Estimates for ideal, clean interfaces

Formula & Theory & Remark & Work of separation W$_{sep}$ [J/m^2] \\
\hline
Fm$\bar{3}$m LiF (100)/R$\bar{3}$m Sr$_{2}$NBr (10$\bar{1}$4) & estimated r2SCAN+rVV10 & - & 0.47 \\
Fm$\bar{3}$m NbC (100)/R3m MoS$_{2}$ (0001) & estimated r2SCAN+rVV10 & this method failed a lab check: work of separation & 0.7 \\
P6/mmm CoSn (10$\bar{1}$0)/P2$_{1}$/m MoTe$_{2}$ (001) & estimated r2SCAN+rVV10 & - & 0.94 \\
Fm-3m Rh(110) on Pnma Ru4Si3(001) & estimated r2SCAN+rVV10 & - & 4.43 \\